Neural-network predictions for possibly hypothetical materials (not calculations)

[ML-r2SCAN] orthorhombic SrCaIr₃ (space group #63): B/G ratio = 2.6
[ML-r2SCAN+rVV10] triclinic BaSb₂S₄ (space group #2): B/G ratio = 1.9
[ML-r2SCAN] monoclinic RhHfAl (space group #12): B/G ratio = 2.6
[ML-r2SCAN] tetragonal Fe₃B₈Ru (space group #107): B/G ratio = 1.4